Surrogate-model predictions

## Cr3C2(100) (Pnma) on a BaMoO4(001) (I41/a) substrate
estimated r2SCAN+rVV10 results
remark: this method failed a lab check: work of separation
work of separation W_sep: 1.84 J/m2

## I4/m Ti5Te4(100) on Pnma ZrGe(001)
estimated r2SCAN+rVV10 results
work of separation W_sep: 0.93 J/m2

## Ta2N(0001) (P-31m) on a TiSe2(0001) (P-3m1) substrate
estimated r2SCAN+rVV10 results
work of separation W_sep: 2.42 J/m2

## Pnma TiB(101) on P63/mmc Os(10-10)
estimated r2SCAN+rVV10 results
work of separation W_sep: 5.26 J/m2

## LaS(100) (Fm-3m) on an YSi(010) (Cmcm) substrate
estimated r2SCAN+rVV10 results
work of separation W_sep: 0.95 J/m2

## F-43m CdSe(111)A on P63mc CdS(0001)B
estimated r2SCAN+rVV10 results
work of separation W_sep: 1.3 J/m2

## Zr2Ni(110) (I4/mcm) on a K(110) (Im-3m) substrate
estimated r2SCAN+rVV10 results
work of separation W_sep: 0.93 J/m2

## MgB9N(0001) (R-3m) on a PdF4(010) (Fdd2) substrate
estimated r2SCAN+rVV10 results
work of separation W_sep: 6.37 J/m2

## Co2FeAl(110) (Fm-3m) on a HgCdO2(100) (C2/m) substrate
estimated r2SCAN+rVV10 results
remark: this method failed a lab check: work of separation
work of separation W_sep: 2.36 J/m2

## P63/mmc Nb2GaC(0001) on Fm-3m Pd(100)
estimated r2SCAN+rVV10 results
work of separation W_sep: 5.53 J/m2

## Ti3AlN(110) (Pm-3m) on a ScAlO3(100) (Pnma) substrate
estimated r2SCAN+rVV10 results
remark: this method failed a lab check: work of separation
work of separation W_sep: 2.65 J/m2

## LiO(10-10) (P63/mmc) on a ZnSe(110) (F-43m) substrate
estimated r2SCAN+rVV10 results
work of separation W_sep: 0.28 J/m2